Surrogate-model predictions

With ML-r2SCAN+rVV10, we obtain for tetragonal niobium tetratelluride (100) deposited on orthorhombic IrGe(001) a work of separation of 1.04 J/m².
With ML-r2SCAN+rVV10, we obtain for the scandium(0001)/barium fluoride (110) interface (remark: this method failed a lab check: a work of adhesion's change between two substrates) a work of separation of 0.87 J/m².
Calculations on I-42m V3S(110) on Fm-3m TbTe(100) with ML-r2SCAN+rVV10 yield a work of separation of 1.6 J/m².
With ML-r2SCAN+rVV10, we obtain for antifluorite dirhodium phosphide (111) deposited on cubic gallium arsenide (111)B (remark: this method failed a lab check: work of separation) a work of separation of 2.18 J/m².
Calculations on the potassium(110)/Pt-terminated PtCoO2(0001) interface with ML-r2SCAN+rVV10 (remark: this method has passed no lab check, and failed one on pairs that react) yield a work of separation of 1.79 J/m².
Calculations on the calcium(001)/molybdenum monoboride (112) interface with ML-r2SCAN+rVV10 (remark: this method has passed no lab check, and failed one on pairs that react) yield a work of separation of 2.41 J/m².
With ML-r2SCAN+rVV10, we obtain for hexagonal hafnium(10-10) deposited on rhombohedral RbErS2(10-14) (remark: this method failed a lab check: work of separation) a work of separation of 1.29 J/m².
Calculations on hexagonal tungsten carbide (10-10) deposited on monoclinic titanium monoxide (20-1) with ML-r2SCAN+rVV10 yield a work of separation of 4.93 J/m².
Calculations on I4/mcm TiSb2(112) on Pm-3m HoTl(111) with ML-r2SCAN+rVV10 yield a work of separation of 2.31 J/m².
With ML-r2SCAN+rVV10, we obtain for orthorhombic Y4C5(110) deposited on tetragonal Nb3B2(111) a work of separation of 3.33 J/m².
With ML-r2SCAN+rVV10, we obtain for orthorhombic YGe(001) deposited on trigonal MgO2H2(0001) (remark: this method failed a lab check: work of separation) a work of separation of 0.83 J/m².
Calculations on cubic Ir3Ge7(100) deposited on tetragonal chromium dioxide (100) with ML-r2SCAN+rVV10 yield a work of separation of 1.46 J/m².